Approximate values: calculated results with some random noise added.

Approximate hybrid DFT (HSE06) puts the segregation energy from bulk Si for H in an interfacial interstitial site of the Si₀.₇₅Ge₀.₂₅/Si(001) heterostructure (incorporated dose: 1.69x10^14 at/cm2) (remark: the alloy is an ordered stand-in) at 0.0 eV.
For interstitial Cu at the In₀.₅Al₀.₅P/In₀.₅Ga₀.₅P(001) interface (incorporated dose: 1.55x10^14 at/cm2), approximate DFT (r2SCAN) gives the E_seg (relative to bulk In₀.₅Ga₀.₅P) as -0.21 eV.
System: Sc substituting for Ga or In at the In₀.₂₅Ga₀.₇₅As/GaAs(001) interface (incorporated dose: 1.56x10^14 at/cm2); functional: approximate DFT (r2SCAN); E_seg (relative to bulk GaAs): -0.31 eV.
Approximate hybrid DFT (HSE06) puts the E_seg (relative to bulk Si₀.₅Ge₀.₅) for substitutional In on Ge or Si sites at the Si₀.₅Ge₀.₅/Si(110) interface (incorporated dose: 1.19x10^14 at/cm2) (remark: the alloy is an ordered stand-in) at about -0.02 eV.
Density functional theory with approximate DFT (r2SCAN) puts the E_seg (relative to bulk In₀.₅Ga₀.₅As) for the In₀.₅Al₀.₅As/In₀.₅Ga₀.₅As(001) heterostructure with an interfacial As atom replaced by P (incorporated dose: 1.44x10^14 at/cm2) at about -0.09 eV.
We consider P in place of Ge or Si at the interface of Si0.5Ge0.5 on Ge(001) (0.78×10¹⁴ per cm²) (remark: the alloy is an ordered stand-in), for which the approximate DFT (r2SCAN) E_seg (relative to bulk Si₀.₅Ge₀.₅) is about 0.06 eV.
For reference, the approximate DFT (r2SCAN) E_seg (relative to bulk Si₀.₅Ge₀.₅) for N in place of Ge or Si at the interface of Si0.5Ge0.5 on Si(001) (1.69×10¹⁴ per cm²) (remark: another sort of site lies lower; the alloy is an ordered stand-in) is about -0.28 eV.
Note on Se incorporated on Ge or Si sites at the boundary between the Ge layer and the underlying Si(111) (incorporated dose: 1.95x10^14 at/cm2): segregation energy from bulk Si with approximate hybrid DFT (HSE06) is 0.1 eV.
For Na as an interstitial at the interface of Si0.5Ge0.5 on Ge(001) (1.55×10¹⁴ per cm²) (remark: the alloy is an ordered stand-in), the approximate hybrid DFT (HSE06) segregation energy from bulk Ge is about -0.1 eV.
